## film of Mo3P on Si (001)
ML-r²SCAN with HSE06 band edges results
remark: this method failed a lab check
Schottky barrier height for electrons: 0.5 eV

## ZrAs on InAs(001)
ML-r²SCAN with HSE06 band edges results
remark: this method failed a lab check
Schottky barrier height for electrons: -0.4 eV

## film of WB2 on F-terminated diamond (001)
ML-r²SCAN with HSE06 band edges results
remark: this method failed a lab check
Schottky barrier height for electrons: 1.6 eV

## film of Au2Ga on AlGaAs2 (110)
ML-r²SCAN with HSE06 band edges results
remark: this method failed a lab check
Schottky barrier height for electrons: 1.2 eV

## CuS2 on AlP(001)
ML-r²SCAN with HSE06 band edges results
remark: this method failed a lab check
Schottky barrier height for electrons: 0.7 eV

## film of ScIr on diamond (110)
ML-r²SCAN with HSE06 band edges results
remark: this method failed a lab check
Schottky barrier height for electrons: 4.3 eV

## RhGa on Si(110)
ML-r²SCAN with HSE06 band edges results
remark: this method failed a lab check
Schottky barrier height for electrons: 0.6 eV

## film of Ca5Si3 on diamond (110)
ML-r²SCAN with HSE06 band edges results
remark: this method failed a lab check
Schottky barrier height for electrons: 4.0 eV

## NbNi3 on α-Ga2O3(11-20)
ML-r²SCAN with HSE06 band edges results
remark: this method failed a lab check
Schottky barrier height for electrons: 0.7 eV

## Co2Si on AlN(000-1)
ML-r²SCAN with HSE06 band edges results
remark: this method failed a lab check
Schottky barrier height for electrons: 2.9 eV

## Rh3Te2 on β-Ga2O3(-201)
ML-r²SCAN with HSE06 band edges results
remark: this method failed a lab check
Schottky barrier height for electrons: 1.2 eV

## film of Au2Bi on AlGaN2 (10-10)
ML-r²SCAN with HSE06 band edges results
remark: this method failed a lab check
Schottky barrier height for electrons: 2.0 eV

## film of HfB2 on CdSe (0001)
ML-r²SCAN with HSE06 band edges results
remark: this method failed a lab check
Schottky barrier height for electrons: -0.5 eV

## film of PdSn3 on Si (001), with Ga segregated at the interface
ML-r²SCAN with HSE06 band edges results
remark: this method failed a lab check
Schottky barrier height for electrons: 0.6 eV

## film of TiPt3 on ZnO (0001)
ML-r²SCAN with HSE06 band edges results
remark: this method failed a lab check
Schottky barrier height for electrons: -0.6 eV

## film of Ba on CdZnTe2 (001)
ML-r²SCAN with HSE06 band edges results
remark: this method failed a lab check
Schottky barrier height for electrons: 0.0 eV

## IrSn on Si(001), with segregated Ba
ML-r²SCAN with HSE06 band edges results
remark: this method failed a lab check
Schottky barrier height for electrons: 0.5 eV

## film of Hf5Si3 on Si (110), with Mg segregated at the interface
ML-r²SCAN with HSE06 band edges results
remark: this method failed a lab check
Schottky barrier height for electrons: 0.4 eV

## film of Ti3Au on ZnS (001)
ML-r²SCAN with HSE06 band edges results
remark: this method failed a lab check
Schottky barrier height for electrons: 1.0 eV

## film of ScB12 on BeTe (001)
ML-r²SCAN with HSE06 band edges results
remark: this method failed a lab check
Schottky barrier height for electrons: 1.5 eV

## film of Mo2B on N-terminated diamond (111)
ML-r²SCAN with HSE06 band edges results
remark: this method failed a lab check
Schottky barrier height for electrons: 1.8 eV

## film of AuPb2 on ZnSe (001)
ML-r²SCAN with HSE06 band edges results
remark: this method failed a lab check
Schottky barrier height for electrons: 1.2 eV

## film of OsB2 on BeTe (110)
ML-r²SCAN with HSE06 band edges results
remark: this method failed a lab check
Schottky barrier height for electrons: 1.5 eV

## film of Y5Sn3 on Ge (001)
ML-r²SCAN with HSE06 band edges results
remark: this method failed a lab check
Schottky barrier height for electrons: 0.3 eV